Output of a DFT surrogate for known or invented materials (not first-principles results):

Compound & Functional & Remark & Estimated Tauc gap [eV] \\
\hline
Ta20.1Ti5.4Hf4.5O70 glass & ML-r2SCAN with HSE06's shift & a learned potential made the glass; this method failed a lab check & 4.45 \\